Values estimated by a neural network for possibly hypothetical materials (not calculations)

| Compound | Symmetry | Method | Remark | Result |
|---|---|---|---|---|
| orthorhombic Tm$_{3}$Ru(211) surface | #62 | ML-DFT (r2SCAN) | - | surface energy 1.3 J/m² |
| amorphous Si$_{21.3}$Ge$_{6}$Ti$_{6}$O$_{66.7}$ | - | ML-r2SCAN+rVV10 | a learned potential made the glass | formation energy -2.8 eV/atom |
| tetragonal Zn$_{2}$BPN$_{4}$ | #111 | ML-hybrid DFT (HSE06) | - | estimated band gap 3.7 eV |
| amorphous S51Ti49 oxynitride with 33% N | - | ML-DFT (r2SCAN) | a learned potential made the glass | formation energy -1.9 eV/atom |
| Li4Cd3Ga | P-4m2 | ML-DFT (r2SCAN) | - | room-temperature resistivity 9 micro-ohm cm |
| amorphous indium-germanium-tellurium-selenium (12 at.% In, 41 at.% Ge, 24 at.% Te and 23 at.% Se) | - | ML-DFT (r2SCAN) | a learned potential made the glass | static relative permittivity 28 |
| monoclinic C$_{4}$H$_{14}$Cl$_{2}$N$_{2}$MgO$_{6}$ | #14 | ML-r2SCAN+U+rVV10 | - | m$_{h}$ 9 m₀ |
| Sn/InGaAs (In fraction 0.0625) heterojunction grown on InAs$_{0.9375}$Sb$_{0.0625}$(001) | - | ML-HSE06 with spin–orbit coupling | this method failed a lab check | valence band offset ΔE$_{v}$ (positive if lower in In$_{0.0625}$Ga$_{0.9375}$As) 0.1 eV |